Machine-learning estimates, not calculations

ML-r2SCAN+rVV10 predicts that the Al (111)/TiO2 (100) (rutile type) interface (remark: this method failed a lab check: a work of adhesion's change between two substrates) has a work of separation of 1.2 J/m^2.
ML-r2SCAN+rVV10 predicts that I-4 Ni3P(110) on P63/mmc Cr2AlC(10-10) has a work of separation of 2.1 J/m^2.
ML-r2SCAN+rVV10 predicts that GeTe (100) (Fm-3m)/PrN (100) (Fm-3m) has a work of separation of 0.7 J/m^2.
ML-r2SCAN+rVV10 gives ZrAl3 (001) (I4/mmm)/Ti (0001) (P63/mmc) a work of separation of 4.1 J/m^2.
ML-r2SCAN+rVV10 predicts that TeO2 (100) (P41212)/RuAl2 (001) (Fddd) has a work of separation of 1.4 J/m^2.
ML-r2SCAN+rVV10 predicts that Pnnm NiSb2(010) on Pca21 ZrO2(100) (remark: this method failed a lab check: work of separation) has a work of separation of 0.4 J/m^2.
ML-r2SCAN+rVV10 predicts that LaRh (001) (Cmcm)/MgTe (10-10) (P63mc) (remark: this method failed a lab check: work of separation) has a work of separation of 1.2 J/m^2.
ML-r2SCAN+rVV10 gives the CuAu (101)/wurtzite-structured BeO (11−20) interface (remark: this method failed a lab check: a work of adhesion's change between two substrates) a work of separation of 0.7 J/m^2.
ML-r2SCAN+rVV10 gives Pnma GdAlO3(100) on P21/m HfSe3(001) a work of separation of 0.7 J/m^2.
ML-r2SCAN+rVV10 predicts that I-42d AgAlSe2(101) on I-42d CdSnP2(101) has a work of separation of 0.8 J/m^2.
ML-r2SCAN+rVV10 gives MoB (001) (I41/amd)/RbLaS2 (10-14) (R-3m) (remark: this method failed a lab check: work of separation) a work of separation of 1.1 J/m^2.
ML-r2SCAN+rVV10 predicts that LaMg3 (111) (Fm-3m)/V5Si3 (110) (I4/mcm) has a work of separation of 2.9 J/m^2.
ML-r2SCAN+rVV10 gives C2/c Pd5B2(100) on Fm-3m Yb(111) a work of separation of 3.1 J/m^2.
ML-r2SCAN+rVV10 gives I4/mcm Hf2Ge(101) on P6/mmm LaCu2(10-11) a work of separation of 2.6 J/m^2.
ML-r2SCAN+rVV10 gives the Hf (0001)/ζ-Fe2N-structured W2C (111) interface (remark: this method has passed no lab check, and failed one on pairs that react) a work of separation of 4.5 J/m^2.
ML-r2SCAN+rVV10 predicts that I4/mmm Cs2HgO2(001) on P63/mmc K3Sb(0001) has a work of separation of 0.3 J/m^2.
ML-r2SCAN+rVV10 gives P63/mmc La(0001) on Pnma Nb2C(100) a work of separation of 3.1 J/m^2.
ML-r2SCAN+rVV10 gives Pb (100) (Fm-3m)/TiSe (10-10) (P63/mmc) a work of separation of 0.7 J/m^2.
ML-r2SCAN+rVV10 gives LiNbO2 (0001) (P63/mmc)/LaOS (110) (Cmce) a work of separation of 1.3 J/m^2.
ML-r2SCAN+rVV10 predicts that Pm-3m BaNbO3(100) on R-3m HgIn(10-14) has a work of separation of 1.1 J/m^2.
ML-r2SCAN+rVV10 gives Fm-3m LaMg3(110) on Pnnm NiSb2(010) a work of separation of 2 J/m^2.
ML-r2SCAN+rVV10 gives TiSi (001) (Pnma)/AgCu2PS4 (010) (Pmn21) (remark: this method failed a lab check: work of separation) a work of separation of 1.2 J/m^2.
ML-r2SCAN+rVV10 predicts that ZnSb (010) (Pbca)/CuGaTe2 (110) (I-42d) has a work of separation of 0.6 J/m^2.
ML-r2SCAN+rVV10 predicts that Cr5B3 (101) (I4/mcm)/ZnAl2Se4 (100) (I-4) (remark: this method failed a lab check: work of separation) has a work of separation of 1.8 J/m^2.
ML-r2SCAN+rVV10 predicts that CoSi (100) (P213)/LuMg (110) (Pm-3m) has a work of separation of 3.3 J/m^2.
ML-r2SCAN+rVV10 predicts that P42/mnm MgF2(101) on P-31m SrSb2O6(11-20) has a work of separation of 1 J/m^2.
ML-r2SCAN+rVV10 predicts that VN (100) (Fm-3m)/CsF (100) (Fm-3m) (remark: this method failed a lab check: work of separation) has a work of separation of 0.6 J/m^2.
ML-r2SCAN+rVV10 predicts that Ta(110) on Zr-ended SrZrO3(010) (orthorhombic perovskite structure) (remark: this method failed a lab check: a work of adhesion's change between two substrates) has a work of separation of 2 J/m^2.
ML-r2SCAN+rVV10 predicts that IrGe (101) (Pnma)/Ag2BaSnSe4 (010) (I222) (remark: this method failed a lab check: work of separation) has a work of separation of 1.3 J/m^2.
ML-r2SCAN+rVV10 gives NbSb2 (10-1) (C2/m)/SiO2 (100) (I-42d) (remark: this method failed a lab check: work of separation) a work of separation of 1.4 J/m^2.
ML-r2SCAN+rVV10 gives P-3m1 Ta2C(01-11) on I4/mcm W5Si3(101) a work of separation of 4.8 J/m^2.
ML-r2SCAN+rVV10 predicts that MoO2 (100) (P42/mnm)/Pt3Ge (101) (I4/mcm) has a work of separation of 1.5 J/m^2.